Machine-learning estimates, not calculations

estimated HSE06 hybrid DFT predicts that a Sn-for-Si substitution neighboring a Si vacancy defect (Sn_Si–Vac_Si) in zinc-blende carborundum has a binding energy ((Sn_Si–Vac_Si)^{•} formed from Sn_Si^{×} + Vac_Si^{•}, positive if bound) of 0.26 eV.
estimated HSE06 hybrid DFT predicts that a Na-for-Al substitution neighboring a Nb-for-Al substitution (Na_Al–Nb_Al) in sapphire (aluminum(III) oxide) has a binding energy ((Na_Al–Nb_Al)′′′ formed from Na_Al′′ + Nb_Al′, positive if bound) of -0.53 eV.
surrogate HSE06 hybrid DFT predicts that Al on C's site next to interstitial Fe in C in Fd-3m has a binding energy ((Al_C–Fe_i)′ formed from Al_C′ + Fe_i^{×}, positive if bound) of 0.76 eV.
ML-predicted HSE06 hybrid DFT gives a B-for-Si substitution neighboring an In-for-Si substitution (B_Si–In_Si) in HfSiO4 (hafnium(IV) silicate) in I41/amd, tetragonal a binding energy (Fermi energy at mid-gap, positive if bound) of -0.1 eV.